Rough figures, taken from calculations and perturbed at random.

For a substitutional tantalum impurity at the hafnium site adjacent to a substitutional zirconium impurity at the hafnium site in monoclinic hafnium(IV) oxide, the (0/−) CTL above the VBM at the approximate DFT-r2SCAN level of theory is about 4.61 eV.
At the approximate DFT-r2SCAN level, the (2−/3−) CTL above the VBM for a nitrogen-vacancy complex in germanium is 0.77 eV.
Based on approximate DFT-HSE06, the (+/0) CTL above the VBM for a substitutional indium impurity at the gallium site adjacent to a gallium vacancy in gallium mononitride (remark: In_Ga–v_Ga(+1) can rearrange into a lower defect; In_Ga–v_Ga can rearrange into a lower defect) is estimated at 0.9 eV.
In the case of Hf on Y's site next to Hf on Y's site in cubic Y2O3 (Ia-3), the (2+/+) CTL above the VBM from approximate DFT-r2SCAN is about 4.44 eV.
Based on approximate DFT-HSE06, the (5+/3+) CTL above the VBM for N on O's site next to Zr on Sc's site in cubic Sc2O3 (Ia-3) (remark: N_O–Zr_Sc(+5) has rearranged away from the named sites; N_O–Zr_Sc(+5) may not be converged) is estimated at about 1.1 eV.
If you need the (0/2−) CTL above the VBM for a substitutional lanthanum impurity at the hafnium site adjacent to an interstitial hydrogen atom in monoclinic hafnium(IV) oxide, approximate PBE0 gives about 4.85 eV.
When a substitutional carbon impurity at the oxygen site adjacent to an interstitial copper atom in alpha-aluminum(III) oxide (R-3c) (remark: C_O–Cu_i(+5) can rearrange into a lower defect; C_O–Cu_i(+5) may not be converged; C_O–Cu_i(+4) may not be converged; the host may rearrange around C_O–Cu_i(+5); a level of C_O–Cu_i may be missing) is treated with approximate PBE0, the (5+/4+) CTL above the VBM is about 1.3 eV.
In the approximate DFT-HSE06 description of a substitutional carbon impurity at the oxygen site adjacent to a substitutional hafnium impurity at the silicon site in α-quartz silicon(IV) oxide (P3221) (remark: C_O–Hf_Si(+2) may not be converged; C_O–Hf_Si(+1) may not be converged; the host may rearrange around C_O–Hf_Si(+1); the host may rearrange around C_O–Hf_Si(+2)), the (2+/+) CTL above the VBM is 2.48 eV.
Using approximate DFT-r2SCAN, we find that the (2+/0) CTL above the VBM for a substitutional oxygen impurity at the nitrogen site adjacent to a substitutional sulfur impurity at the nitrogen site in cubic boron nitride (F-43m) is 3.91 eV.
What does approximate DFT-r2SCAN give for the (+/−) CTL above the VBM of a substitutional carbon impurity at the oxygen site adjacent to a substitutional calcium impurity at the aluminum site in sapphire (aluminum(III) oxide)? about 2.5 eV.
The approximate DFT-HSE06 data give the (+/0) CTL above the VBM for a substitutional aluminum impurity at the silicon site adjacent to a substitutional sulfur impurity at the oxygen site in low quartz (silicon(IV) oxide) as about 2.0 eV.
With exchange and correlation described by approximate DFT-r2SCAN, the (2+/+) CTL above the VBM for a substitutional beryllium impurity at the gallium site adjacent to a substitutional lithium impurity at the gallium site in β-gallium sesquioxide (C2/m) (remark: the host may rearrange around Be_Ga–Li_Ga(+2); the host may rearrange around Be_Ga–Li_Ga(+1)) is about -0.44 eV.
Evaluating the (+/0) CTL above the VBM for an aluminum vacancy in θ-aluminum(III) oxide (C2/m) (remark: the host may rearrange around v_Al(+1)) with approximate DFT-HSE06 gives about 1.16 eV.
Evaluating the (+/0) CTL above the VBM for Mg on Si's site next to interstitial H in 4H-SiC (P63mc) with approximate DFT-r2SCAN gives about 0.26 eV.
Our approximate DFT-HSE06 estimate of the (0/−) CTL above the VBM for a substitutional magnesium impurity at the aluminum site adjacent to a substitutional zinc impurity at the aluminum site in alpha-aluminum(III) oxide (R-3c) is about 0.99 eV.
For Te on As's site next to a vacancy of As in zinc-blende GaAs (F-43m) (remark: the host may rearrange around Te_As–v_As(0); Te_As–v_As can rearrange into a lower defect), the (2+/0) CTL above the VBM expected from approximate DFT-HSE06 is 0.2 eV.
In approximate DFT-r2SCAN, the (+/0) CTL above the VBM associated with a substitutional carbon impurity at the nitrogen site in aluminium nitride is 0.3 eV.
